All values below are estimates from a machine-learned model of what the named method would give, not calculations or measurements. Some random noise has been added.

If you need the defect-pair binding energy (all species neutral, positive for attraction) for a pair of adjacent defects in In0.5Ga0.5As, with In and Ga in alternate (001) planes (the real alloy is mostly random) comprising Te occupying one As site and Pd substituting for Ga, surrogate HSE06 gives 0.92 eV.
Note that the surrogate HSE06 complex binding energy (sum of the two neutral formation energies minus that of the neutral pair) for interstitial W next to the Nb interstitial in rutile TiO2 is -0.26 eV.
In surrogate HSE06, the pairing energy (isolated neutral defects minus neutral pair, positive if bound) associated with the nearest-neighbour pair of one H atom in an interstitial position and Au substituting for Al in AlN (P63mc) is 4.9 eV.
The surrogate HSE06 data give the pairing energy (isolated neutral defects minus neutral pair, positive if bound) for a defect pair in monolayer WSe2 with a single Co adatom next to a single Mo adatom as 1.9 eV.
The pair stabilization energy (energy saved by combining two neutral defects into a neutral complex) that surrogate HSE06 assigns to a defect pair in monolayer MoSe2 with the Cl-on-Se substitution next to the S_Se substitutional defect is 0.5 eV.
Evaluating the association energy (energy released on pairing, with all species neutral) for one Co atom in an interstitial position next to an interstitial Fe atom in ZnTe with surrogate HSE06 gives 1.9 eV.
Note on Co at a site normally held by Ga and an interstitial Mn atom on neighbouring sites in InGaZnO4 (P2/m): binding energy (cost of moving the two defects far apart, all species neutral) with surrogate HSE06 is 1.4 eV.
For an extra C atom on the monolayer adjacent to an adsorbed Fe atom in monolayer WSe2, the binding energy (separated minus paired, all defects neutral) at the surrogate HSE06 level of theory is about 1.76 eV.
Q: What is the surrogate HSE06 binding energy for Br occupying one O site adjacent to the Pd_Mg substitutional defect in MgO (remark: all defects neutral)? A: 2.3 eV.
We consider TiO2 (I41/amd) containing Cu at an interstitial site and the vanadium interstitial as nearest neighbours, for which the surrogate HSE06 defect binding energy (pair and separate parts all uncharged, positive means bound) is -0.2 eV.
Property: pairwise binding energy; system: a defect pair in β-Si3N4 with the Ge-on-Si substitution next to the P-on-N substitution (remark: all defects neutral); surrogate HSE06 value: about 1.07 eV.
Entry for one Ta atom in an interstitial position paired with interstitial Mo at nearest-neighbour distance in Sc2O3: surrogate HSE06 association energy (energy released on pairing, with all species neutral) = about 0.4 eV.
The surrogate HSE06 result for the neutral complex binding energy of a defect pair in rhombohedral LaAlO3 with an interstitial Sc atom next to one Ru atom in an interstitial position is 1.70 eV.
Here the neutral binding energy (referenced to the two isolated neutral defects, positive if pairing is favoured) for the Pd_i defect next to Ni on the Zn sublattice in ZnS (F-43m) is given by surrogate HSE06 as about 1.16 eV.
In this work, the pairwise binding energy for a defect pair in wurtzite BeO with an extra H atom between lattice sites next to Li on the Be sublattice (remark: all defects neutral) at the surrogate HSE06 level is 6.6 eV.
For the B monovacancy paired with Ti occupying one B site at nearest-neighbour distance in bulk hexagonal BN, the binding energy (energy released when two neutral defects form a neutral pair) at the surrogate HSE06 level of theory is about 6.0 eV.
For reference, the surrogate HSE06 neutral-pair binding energy (positive when the pair is more stable than its separate neutral parts) for an extra H atom between lattice sites adjacent to As at a site normally held by Zn in ZnSe is 2.27 eV.
